Mo₀.₄W₀.₆, ML-estimated elastic constant C11: 505 GPa (RT)
SrKF3 (Pm-3m) (room temperature) — ML-estimated elastic stiffness constant C11: 90 GPa